Surrogate-model predictions

ML-estimated r²SCAN+rVV10 predicts that P63/mmc Er(10-10) on P-62m Pd2Si(10-10) has a separation work of 3.61 J/m².

ML-estimated r²SCAN+rVV10 gives Fm-3m Ca(110) on P-4m2 InGaP2(112) [zincblende (110)] (remark: this method failed a lab check: work of separation) a separation work of 2.26 J/m².

ML-estimated r²SCAN+rVV10 predicts that PdHg(110) (P4/mmm) on top of InGaZnO4(11-20) (R3m) (remark: this method failed a lab check: work of separation) has a separation work of 1.11 J/m².

ML-estimated r²SCAN+rVV10 gives RuAl(110) on SiC(110) (zinc blende structure) (remark: this method failed its lab check) an ideal work of separation (W_sep) of 3.71 J/m².

ML-estimated r²SCAN+rVV10 predicts that Ca(110) (Fm-3m) on top of WB2(0001) (P63/mmc) has a separation work of 2.48 J/m².

ML-estimated r²SCAN+rVV10 predicts that Ru(0001) (P63/mmc) on top of Bi3Se4(0001) (R-3m) has a separation work of 2.35 J/m².

ML-estimated r²SCAN+rVV10 gives HfSiO4(101) (I41/amd) on top of BaAl2Te4(100) (P4/nbm) a separation work of 0.42 J/m².

ML-estimated r²SCAN+rVV10 gives Pm-3m YZn(100) on I-43d Y2C3(100) a separation work of 2.4 J/m².